- Ga3 La2 Nb4 Ni7 Zn1 (P4̄m2, No. 115): ML-r2SCAN meta-GGA bulk modulus 136 GPa
- Li9Pa2Ti3Cr3O20 (I41/a): ML-r2SCAN meta-GGA bulk modulus 129 GPa
- Ni9 P1 Pa2 (Immm, No. 71): ML-r2SCAN meta-GGA bulk modulus 195 GPa
- Cd3 Rb1 Sb1 Te5 (R3m, No. 160): ML-r²SCAN+rVV10 bulk modulus 29 GPa